# Learned estimates of DFT results for real and hypothetical materials

We ran ML-HSE06 + SOC on a GaAs/HgZnSe (31.25% Hg) heterostructure grown on AlAs<sub>0.8125</sub>P<sub>0.1875</sub>(001) (remark: this method failed a lab check) and found that its conduction-band offset (second layer minus the first layer) is -0.56 eV.